Machine-learned estimates follow: all values approximate what the named method would give, and none is a calculation or measurement. Some random noise has been added.

The value we adopt for the ML-estimated r2SCAN+rVV10 relaxed separation work (lower of the values for leaving the impurity on the film or on the substrate) of NiAl (110) bonded to TaN (11-20) (ε-TaN type) with 13.4 Cl atoms per square nanometre in between (remark: this method has passed no lab check, and failed one on pairs that react) is 1.6 J/m².
Here the work of separation for the Cu (111)/cuprite-type Cu2O (111) junction incorporating an amount of O equivalent to 2/3 ML (remark: this method failed a lab check: a work of adhesion's change between two substrates) is given by ML-estimated r2SCAN+rVV10 as 1.7 J/m².
Modelling Cu (111) deposited over 1/3 ML of Zr on Al2O3 (0001) (corundum type) (remark: this method failed a lab check: a work of adhesion's change between two substrates) with ML-estimated r2SCAN+rVV10, one finds that the work of separation (relaxed, with the impurity staying on whichever surface gives the lower energy) is 2.8 J/m².
When the Ru (0001)/HfO2 (111) (baddeleyite type) boundary decorated with H at 7.2 atoms per nm² (remark: this method failed a lab check: a work of adhesion's change between two substrates) is treated with ML-estimated r2SCAN+rVV10, the work of adhesion (energy per area to part the interface into relaxed surfaces, leaving the impurity where the energy is lower) is 0.9 J/m².
With ML-estimated r2SCAN+rVV10, the impurity-modified work of separation for TiN (001) bonded to rutile-type OsO2 (110) with O at a coverage of 0.40 ML in between (remark: this method has passed no lab check, and failed one on pairs that react) is 2.0 J/m².
Applied to the RuAl (110)-on-ZrO2 (111) (baddeleyite type) interface carrying a sheet density of 8.1e14 Cr atoms per cm² (remark: this method failed a lab check: a work of adhesion's change between two substrates), ML-estimated r2SCAN+rVV10 gives the interfacial work of separation as 1.97 J/m².
Checked the ML-estimated r2SCAN+rVV10 work of separation (relaxed separated slabs minus the joined interface, per unit area, with the impurity on its preferred side) for Ag (111)/calcium hexaboride-type YB6 (111) with S at a dose of 5.8e14 cm^-2 between film and substrate (remark: this method has passed no lab check, and failed one on pairs that react) and got 0.4 J/m².
For the relaxed work of separation (cost per unit area of detaching the film, with the impurity on the more favourable face) of the Ag (111)/TiO2 (110) (rutile type) boundary decorated with O at an areal density of 9.6 nm^-2 (remark: not checked against measurements), ML-estimated r2SCAN meta-GGA yields 0.6 J/m².
